{"compound": "Ge–As–Te–Se glass (5 at.% Ge, 5 at.% As, 16 at.% Te and 74 at.% Se)", "method": "ML-r²SCAN+D3", "remark": "a learned potential made the glass", "formation energy [eV/atom]": 0.05}
{"compound": "Ga–Ge–Sb glass (18 at.% Ga, 43 at.% Ge and 39 at.% Sb)", "method": "ML-r²SCAN+D3", "remark": "a learned potential made the glass", "formation energy [eV/atom]": -0.11}